Machine-learning estimates, not calculations

{"formula": "monoclinic ZrO2", "sg": "P21/c", "case": "Ca on Zr's site next to interstitial Na", "xc": "ML-estimated HSE06", "binding energy (positive if they attract) (Fermi level at the host's own trapped hole's level) [eV]": 0.33}